Estimated by a model fitted to DFT

{"formula": "AlGaN2 (010) [wurtzite (10-10)] with a SrZn2P2 (10-11) overlayer", "xc": "ML-r2SCAN+rVV10", "ideal work of separation [J/m^2]": 1.14}
{"formula": "Sr3GeO (010) with a LiTl (100) overlayer", "xc": "ML-r2SCAN+rVV10", "remark": "this method failed a lab check: work of separation", "ideal work of separation [J/m^2]": 0.92}